Task: estimate the ML-DFT-r2SCAN result for LaCaAuMn2 (Imm2).
Answer: Poisson's ratio 0.314

Task: estimate the ML-r²SCAN+U and HSE06 result for SrLuMnTaO6 (Pc).
Answer: total infrared intensity 9674 km/mol

Q: What does ML-DFT-r2SCAN give for ScNi5Sn (P4/mmm)?
A: The smallest principal plasma frequency is 3.11 eV.

Task: estimate the ML-DFT-r2SCAN result for Y2Co2Fe (Immm).
Answer: smallest eigenvalue of the unscreened plasma frequency tensor 2.14 eV